Surrogate-model predictions

crystal & theory & remark & work of separation W$_{sep}$ [J m⁻²] \\
\hline
I4/mmm HfH2(112) on I-42d SiO2(100) & estimated r2SCAN+rVV10 & this method failed a lab check: work of separation & 2.5 \\
P-62m Pd2Ge(11-21) on Pm-3m TaIr3(111) & estimated r2SCAN+rVV10 & - & 3.73 \\
niobium(110) (Im-3m)/TaVO$_{5}$(010) (Pnma) & estimated r2SCAN+rVV10 & this method failed a lab check: work of separation & 2.29 \\
tungsten disilicide (001) (I4/mmm)/niobium nitride (10-12) (P-6m2) & estimated r2SCAN+rVV10 & - & 4.01 \\
CaZn$_{2}$As$_{2}$(10-11) (P-3m1)/NaInSe$_{2}$(10-14) (R-3m) & estimated r2SCAN+rVV10 & - & 0.64 \\
La$_{4}$Ti$_{3}$O$_{12}$(0001) (R-3)/Ba$_{5}$Ta$_{4}$O$_{15}$(0001) (P-3m1) & estimated r2SCAN+rVV10 & - & 1.61 \\
LaPd$_{3}$(111) (Pm-3m)/molybdenum phosphide (0001) (P-6m2) & estimated r2SCAN+rVV10 & - & 3.12 \\
vanadium monoboride (010) (Cmcm)/Cu$_{3}$Au(110) (Pm-3m) & estimated r2SCAN+rVV10 & - & 3.89 \\
Cs$_{2}$HgO$_{2}$(001) (I4/mmm)/zinc diselenide (100) (Pa-3) & estimated r2SCAN+rVV10 & - & 0.27 \\
LaMg(111) (Pm-3m)/aluminum(100) (Fm-3m) & estimated r2SCAN+rVV10 & - & 2.04 \\
strontium zirconate (001) (Pnma)/lead fluoride (110) (Fm-3m) & estimated r2SCAN+rVV10 & - & 1.24 \\
Ca$_{3}$SnO(110) (Pm-3m)/SrGa$_{4}$O$_{7}$(001) (C2/c) & estimated r2SCAN+rVV10 & - & 2.15 \\
TlErS$_{2}$(0001) (R-3m)/cesium azide (100) (I4/mcm) & estimated r2SCAN+rVV10 & - & 0.23 \\
potassium chloride (100) (Fm-3m)/Ga$_{4}$GeO$_{8}$(20-1) (C2/m) & estimated r2SCAN+rVV10 & - & 0.26 \\
holmium arsenide (100) (Fm-3m)/titanium cobalt antimonide (110) (F-43m) & estimated r2SCAN+rVV10 & this method failed a lab check: work of separation & 1.64 \\
Sr(111) on Ti-ended Ti2AlC(0001) (211 MAX structure) & estimated r2SCAN+rVV10 & this method has passed no lab check, and failed one on pairs that react & 1.91 \\
magnesium oxide (100) (Fm-3m)/barium peroxide (001) (I4/mmm) & estimated r2SCAN+rVV10 & - & 0.49 \\
Cd(0001) on VC(110) (rock salt structure) & estimated r2SCAN+rVV10 & this method has passed no lab check, and failed one on pairs that react & 2.07 \\
zirconium ditelluride (0001) (P-3m1)/YNi$_{2}$(111) (Fd-3m) & estimated r2SCAN+rVV10 & - & 1.88 \\
triiron aluminide (100) (Fm-3m)/pentavanadium trisilicide (100) (I4/mcm) & estimated r2SCAN+rVV10 & - & 4.95 \\
Pm-3m FeCo(110) on P63/mmc Os(10-11) & estimated r2SCAN+rVV10 & - & 5.38 \\
palladium(110) (Fm-3m)/nickel(100) (Fm-3m) & estimated r2SCAN+rVV10 & - & 3.66 \\
cobalt disilicide (110) (Fm-3m)/ditungsten carbide (010) (Pbcn) & estimated r2SCAN+rVV10 & - & 4.23 \\
Fd-3m MgRh2O4(100) on I4/mmm Ba2SnO4(001) & estimated r2SCAN+rVV10 & - & 1.75 \\